ML-r2SCAN predicts that Pt2Te3 on Si(110) has an interface energy of 0.1 J/m².

ML-r2SCAN gives ScIr on ZnO(0001) an interface energy of -1.9 J/m².

ML-r2SCAN gives the interface between VPd₃ and β-Ga₂O₃(2̄01) an interface energy of 1.2 J/m².

ML-r2SCAN predicts that the interface between ZrPd₃ and AlN(0001) has an interface energy of 2.1 J/m².

ML-r2SCAN predicts that the interface between PtSn₂ and BeTe(110) has an interface energy of 0.8 J/m².

ML-r2SCAN predicts that the interface between MnSi and InAlP₂(001) has an interface energy of 2.0 J/m².

ML-r2SCAN predicts that Hf5Ga3 on H-terminated diamond(001) has an interface energy of 1.9 J/m².

ML-r2SCAN predicts that Ni on β-Ga2O3(010) has an interface energy of 2.2 J/m².

ML-r2SCAN predicts that the interface between TiFe₂Ga and 4H-SiC(0001) has an interface energy of 1.8 J/m².

ML-r2SCAN gives the interface between Pd and GaN(0001) an interface energy of 0.2 J/m².

ML-r2SCAN predicts that the interface between VNi₂ and GaAs(001) has an interface energy of 1.0 J/m².

ML-r2SCAN predicts that the interface between NiGa and AlP(001) has an interface energy of 1.0 J/m².

ML-r2SCAN gives the interface between Ni₂In and c-BN(001) an interface energy of 4.2 J/m².

ML-r2SCAN gives the interface between TaCo₂Ga and Si(110) an interface energy of 1.3 J/m².

ML-r2SCAN gives the interface between Nb₆C₅ and c-BN(001) an interface energy of 4.5 J/m².

ML-r2SCAN gives the interface between Zr₅Te₄ and AlGaN₂(101̄0) an interface energy of 0.6 J/m².

ML-r2SCAN predicts that the interface between PtSb and Ga₂AsSb(110) has an interface energy of 0.4 J/m².

ML-r2SCAN gives the interface between VSi₂ and ZnO(101̄0) an interface energy of 1.4 J/m².

ML-r2SCAN gives the interface between PtCoO₂ and H-terminated diamond(110) an interface energy of -0.8 J/m².

ML-r2SCAN predicts that the interface between Zr₅Si₃ and InAs(001) has an interface energy of -0.1 J/m².

ML-r2SCAN predicts that AuGa on 3C-SiC(001) has an interface energy of 1.3 J/m².

ML-r2SCAN predicts that the interface between Nb₃In and AlGaN₂(0001) has an interface energy of 0.3 J/m².

ML-r2SCAN predicts that the interface between YSb and ZnO(101̄0) has an interface energy of -1.9 J/m².

ML-r2SCAN gives the interface between PtSb and BeTe(110) an interface energy of 0.7 J/m².